{"compound": "MgSe2O5", "space_group": "Pbcn", "system": "Ga on Mg's site", "method": "ML-HSE", "remark": "further charges may be stable", "(0/1-) level's depth below the conduction band minimum [eV]": 1.32}